# Estimates from a network trained on simulations for possibly hypothetical materials

Calculations on Sr3ZrTi2O9 [Cm] with ML-r2SCAN yield a total infrared absorption intensity of 26640 km/mol.

With ML-r2SCAN, we obtain for Ag3KS2 [C2/m] a total infrared absorption intensity of 1147 km/mol.

With ML-r²SCAN+rVV10 and r²SCAN, we obtain for BiTeF [P63mc] a total infrared absorption intensity of 1326 km/mol.

With ML-r2SCAN, we obtain for Li3SbO3 [I-43m] a total infrared absorption intensity of 3595 km/mol.